crystal	functional	remark	conduction offset (film less substrate) [eV]
Fm-3m Mg2Ge(110) on P63mc AlN(11-20)	ML-r2SCAN+rVV10 with HSE06 band edges	-	-2.2
zinc-blende AlSb(110)/fluorite ThO2(111)	ML-r2SCAN+rVV10 with HSE06 band edges	-	-0.9
Pm-3m BaZrO3(110) on Pm-3m SrTiO3(110)	ML-r2SCAN+rVV10 with HSE06 band edges	-	1.1
orthorhombic Cs2S3(010)/cubic Si(110), fit 2	ML-r2SCAN+rVV10 with HSE06 band edges	-	0.5
P-3m1 SrMg2Sb2(10-11) on P42/mnm SnO2(101)	ML-r2SCAN+rVV10 with HSE06 band edges	-	1.4
orthorhombic Ba2ZnAs2(110)/cubic GaAs(110), fit 3	ML-r2SCAN+rVV10 with HSE06 band edges	-	0.5
zircon-type HfSiO4(100)/trigonal SiO2(01-11)	ML-r2SCAN+rVV10 with HSE06 band edges	-	-0.6
cubic Xe(100)/cubic CuI(110)	ML-r2SCAN+rVV10 with HSE06 band edges	-	1.9
P-3m1 MgBr2(0001) on P21/c Ba2TiO4(001)	ML-r2SCAN+rVV10 with HSE06 band edges	-	-2.9
F-43m GaSb(100) on Fm-3m GeTe(100)	ML-r2SCAN+rVV10 with HSE06 band edges	-	0.3
sillenite Bi12GeO20(110)/trigonal SrZn2P2(0001), fit 2	ML-r2SCAN+rVV10 with HSE06 band edges	-	-0.3
trigonal Se(10-10)/orthorhombic CaSO4(001)	ML-r2SCAN+rVV10 with HSE06 band edges	-	-3.8
F-43m CdTe(110) on P63/mmc YSF(0001)	ML-r2SCAN+rVV10 with HSE06 band edges	-	-1.0
cubic GaP(100)/cubic PbSe(110)	ML-r2SCAN+rVV10 with HSE06 band edges	-	1.6
orthorhombic RuP2(101)/rhombohedral NaLuS2(10-14)	ML-r2SCAN+rVV10 with HSE06 band edges	-	-0.8
rhombohedral RbSmS2(10-14)/orthorhombic RuSb2(110)	ML-r2SCAN+rVV10 with HSE06 band edges	4f levels left out	1.4